Rough figures, taken from calculations and perturbed at random

We ran approximate HSE06 on As on the Te sublattice directly beside Ag on the Cd sublattice in zinc-blende CdTe (remark: the host may rearrange around Ag_Cd–As_Te(0)) and found that its depth of the +2/0 level below the CBM is 1.28 eV. We ran approximate HSE06 on a nearest-neighbor pair of N at an O site and substitutional F on the O sublattice in α-Al2O3 in R-3c and found that its E_C − ε(0/-2) is -0.33 eV. We ran approximate HSE06 on substitutional W on the Hf site as a nearest neighbour of the Si_Hf substitutional defect in HfZrO4 in Pc (an ordered alloy) and found that its transition level below conduction band (+1/0) is 2.04 eV. We ran approximate HSE06 on a complex of B substituting for Si and a C_O substitution in α-quartz SiO2 and found that its -1/-2 thermodynamic level below the CBM is 1.05 eV.